Surrogate-model predictions

When LaH2(110) (Fm-3m) covered by Hf(10-11) (P63/mmc) is calculated with ML-estimated r2SCAN+rVV10, the interface separation energy is 1.9 J/m2.

We ran ML-estimated r2SCAN+rVV10 on SrZnO2(101) (Pnma) covered by BaHI(001) (P4/nmm) and found that its interface separation energy is 0.28 J/m2.